1. tetragonal ZrAl3In5Cu13Rh (No. 123): ML-r²SCAN bulk modulus 130 GPa
2. hexagonal Co(0001) on a tetragonal TiAl3(112) substrate: ML-r2SCAN+rVV10 (remark: this method failed a lab check) work of separation 4.15 J/m²
3. tetragonal NiTeO4 (No. 113), neutral point defect V_O, O-rich: ML-r²SCAN defect formation energy 2.16 eV
4. cubic CaS(100) on a hexagonal SrCuAs(11-20) substrate, coincidence cell 3: ML-r2SCAN+rVV10 (remark: this method failed a lab check) work of separation 0.73 J/m²
5. Ba0.5Pb0.5Hf0.75Ge0.25O3/KNbO3 on BaZrO3(001): an ML model of a dielectric-dependent hybrid + SOC (remark: this method failed a lab check) electron barrier from the first layer into the second -1.96 eV
6. tetragonal PtTiO4 (No. 109): ML-r²SCAN mean lattice thermal conductivity with one isotope of each element at 300 K by the Boltzmann equation in r2SCAN 14.1 W/(m K)
7. MgAl2Ge2O8 (P-1): ML-r2SCAN+rVV10 estimated band gap 4.14 eV
8. Ba2GdRuO6 (Fm-3m): ML-r²SCAN static permittivity 30.7